1. Pm$\bar{3}$m YbIn(111)/P6$_{3}$mc indium nitride (0001)A interface: ML-r2SCAN+rVV10 (remark: this method failed a lab check) interface separation energy 2.81 J m-2
2. I4/m Ti$_{4}$O$_{5}$(101)/Pbca hafnium oxide (010) interface: ML-r2SCAN+rVV10 (remark: this method failed a lab check) interface separation energy 3.02 J m-2
3. La$_{2}$OS$_{2}$ (space group P$\bar{3}$): ML-r2SCAN and PBEsol high-frequency dielectric constant 6.20
4. F$\bar{4}$3m niobium iron antimonide (110) contacted by I4/mmm titanium trialuminide (101): ML-r2SCAN+rVV10 with HSE06 band edges (remark: this method failed a lab check) barrier height Φ$_{Bn}$ 0.47 eV